Estimated by a model fitted to DFT

Task: estimate the ML-estimated HSE06 result for N substituting for O paired with the Sn-on-La substitution at nearest-neighbour distance in hexagonal La2O3 (remark: shallow levels aren't counted).
Answer: depth of the +3/0 level below the CBM 3.29 eV

Q: What does surrogate HSE06 give for a complex of the B-on-Zr substitution and the F_i defect at nearest-neighbour separation in HfZrO4 (Pc) (an ordered alloy)?
A: The binding energy of the complex formed via B_Zr(-1) + F_i(-1) → B_Zr–F_i(-2) is 0.5 eV.

Q: What does ML-estimated HSE06 give for the Fe-on-Zr substitution and the Fe_i defect on neighbouring sites in monoclinic ZrO2 (P21/c) (remark: shallow levels aren't counted)?
A: The ε(+4/+3) above the valence band maximum is 0.23 eV.

Task: estimate the estimated HSE06 result for Si on the Zn sublattice adjacent to an extra Na atom between lattice sites in cubic ZnTe.
Answer: binding energy for E_F pinned at mid-gap 0.04 eV

Q: What does estimated HSE06 give for Ga on Si's site next to Pd on Si's site in zinc-blende SiGe (F-43m) (an ordered alloy) (remark: shallow levels aren't counted)?
A: The thermodynamic -1/-2 level above the valence band is 0.76 eV.

Task: estimate the surrogate r2SCAN result for diffusing Ge interstitials carrying total charge -2 in CdTe (zinc-blende).
Answer: migration enthalpy 0.81 eV

Q: What does ML-r2SCAN give for N on the P site paired with a P vacancy in the -3 charge state in GaP (F-43m) (zinc-blende)?
A: The rate-limiting migration barrier is 2.84 eV.

Q: What does ML-predicted HSE06 give for substitutional Te on the As site paired with a vacant B site at nearest-neighbour distance in zinc-blende BAs?
A: The Fermi-level-dependent binding energy at mid-gap is 1.83 eV.

Task: estimate the ML-r2SCAN result for Ni on interstitial sites in the +4 charge state in anatase TiO2.
Answer: diffusion barrier 1.21 eV

Q: What does surrogate HSE06 give for Te_O–V_O pair, q = 0 in In2O3 (bixbyite)?
A: The hopping barrier for long-range diffusion is 3.05 eV.

Task: estimate the estimated HSE06 result for C on O's site next to Ge on Zr's site in ZrSiO4 (I41/amd).
Answer: binding energy (positive if they attract) (C_O(-2) + Ge_Zr(-2) → C_O–Ge_Zr(-4)) -0.98 eV

Task: estimate the ML-r2SCAN result for W atom at an interstitial site carrying total charge +4 in InGaAs2 (P-4m2) (ordered zinc-blende).
Answer: hopping barrier for long-range diffusion 1.52 eV

Q: What does ML-HSE06 give for a nearest-neighbor pair of a Sb_Ge substitution and B on the Ge site in diamond-cubic Ge (Fd-3m)?
A: The energy lowering upon pairing, B_Ge(-1) + Sb_Ge(+1) → B_Ge–Sb_Ge(0) is 0.34 eV.

Task: estimate the estimated HSE06 result for the Al_Si-Li_i complex in β-Si3N4.
Answer: binding energy (positive if they attract) (Al_Si(-1) + Li_i(+1) → Al_Si–Li_i(0)) 0.77 eV

Q: What does ML-predicted HSE06 give for interstitial W diffusion in C (Fd-3m) (diamond-cubic, charge +2)?
A: The migration barrier is 3.8 eV.

Task: estimate the ML-predicted HSE06 result for the Ga interstitial in the first coordination shell of a single N vacancy in wurtzite GaN (remark: shallow levels aren't counted).
Answer: 0/-1 thermodynamic level (from VBM) 3.17 eV